Estimates, from a fitted model

ML-estimated thermal conductivity [W/(m K)]:
Si0.06Pb0.94Br2: 0.398
Ge0.2B0.8: 36.9
Nb2HgS6: 2.32
SbAg3S4: 0.487
Li3Er3MnWSe9: 1.31
ZnAg2GeSe4 (I222, #23): 0.52
La2Mg9Sb6P2: 1.94
Mo0.3W0.7Se2 (P6_3/mmc, #194): 24.9
Sr2PtN2: 3.70
TlScO3: 5.8
CsLiICl3: 0.429
In0.5Al0.5As: 8.0
AsCl5 (arsenic pentachloride): 1.33
KIn5S8: 1.66
BaSc2Se4: 1.54
Ba2.97Fe0.03B2Si3O12H0.28: 2.48